At the ML-r2SCAN level, Cs8 Sb4 Sn1 (space group Fd-3m) shows a κ_L,min of 0.200 W/mK.
According to ML-r2SCAN, Ba2Sc3Sn (space group Pmc21) (remark: probably metallic, and in good metals electrons carry most of the heat) has a κ_L,min of 0.375 W/mK.